Rough figures, taken from calculations and perturbed at random

approximate HSE06 gives P_N-Be_Ga in wurtzite GaN (remark: Be_Ga–P_N(+5) can rearrange into a lower defect; Be_Ga–P_N(+5) has rearranged away from the named sites; Be_Ga–P_N(+5) may not be converged; Be_Ga–P_N can rearrange into a lower defect) an ε(+5/+1) − Ev of 0.22 eV.
approximate HSE06 predicts that Sn_C-Mg_C in diamond (C) has a complex binding energy (positive if bound) for Mg_C (q = +1) + Sn_C (q = 0) + h⁺ ⇌ (Mg_C–Sn_C) (q = +2) of 4.7 eV.
approximate HSE06 gives N_O-Ca_Zr in monoclinic ZrO₂ (remark: Ca_Zr–N_O(-1) has rearranged away from the named sites; the host may rearrange around Ca_Zr–N_O(-1)) an ε(-1/-3) − Ev of 2.26 eV.
approximate HSE06 predicts that Nᵢ-Nᵢ in diamond cubic Si (space group Fd3̄m) has a complex binding energy (positive if bound) for Nᵢ (q = 0) + Nᵢ (q = 0) ⇌ (Nᵢ–Nᵢ) (q = 0) of 3.86 eV.
approximate HSE06 gives V_O-Si_Hf in monoclinic ZrHfO₄ (space group Pc) (ordered alloy) an ε(+2/0) − Ev of 4.15 eV.
approximate HSE06 predicts that Al on Ti's site next to interstitial H in rutile TiO2 (space group P42/mnm) (remark: sensitive to the host's soft mode) has a complex binding energy (positive if bound) for neutral pair from neutral constituents of 3.11 eV.
approximate HSE06 predicts that Oᵢ-Zr_Hf in polar orthorhombic HfO₂ (space group Pca2₁) (remark: the host may rearrange around Zr_Hf–O_i(+2); the host may rearrange around O_i(+2)) has a complex binding energy (positive if bound) for Zr_Hf (q = 0) + Oᵢ (q = +2) ⇌ (Zr_Hf–Oᵢ) (q = +2) of 0.02 eV.
approximate HSE06 predicts that B on Be's site next to Li on Be's site in wurtzite BeO (space group P63mc) has an ε(+1/0) − Ev of 0.69 eV.
approximate HSE06 predicts that Mg_Al-B_Al in wurtzite AlN has an ε(+1/0) − Ev of 0.4 eV.
approximate HSE06 gives Hᵢ-Cl_S in 2H-WS₂ a complex binding energy (positive if bound) for Cl_S (q = 0) + Hᵢ (q = 0) ⇌ (Cl_S–Hᵢ) (q = 0) of 0.8 eV.
approximate r²SCAN predicts that Co migration by the vacancy mechanism in Pt (space group Fm-3m) (fcc, on Pt's site, paired with a vacancy of Pt) (remark: In r2SCAN the guest polarises the host, so that the supercell has 24 Bohr magnetons at the lowest form, and 20 at the saddle; The program warned of saddle_point at the lowest form or on the highest hop, so an electronic state may not be the lowest) has an Em (3D) of 1 eV.
approximate HSE06 gives O_N-Mg_B in h-BN (space group P6₃/mmc) a complex binding energy (positive if bound) for Mg_B (q = -1) + O_N (q = 0) ⇌ (Mg_B–O_N) (q = -1) of 2.89 eV.
approximate HSE06 predicts that C_O-C_O in α-quartz SiO₂ (space group P3₂21) (remark: C_O–C_O(-2) has rearranged away from the named sites) has an Ec − ε(-1/-2) of 0.76 eV.
approximate HSE06 predicts that Al on Sn's site next to N on O's site in rutile SnO2 (space group P42/mnm) (remark: the host may rearrange around Al_Sn–N_O(0)) has a complex binding energy (positive if bound) for neutral pair from neutral constituents of 0.36 eV.
approximate HSE06 predicts that V_O-Al_Mg in B1 MgO has an ε(+2/+1) − Ev of 4.04 eV.
approximate HSE06 predicts that O_N-O_N in β-Si₃N₄ has a complex binding energy (positive if bound) for EF = Ev + Eg/2 of -0.34 eV.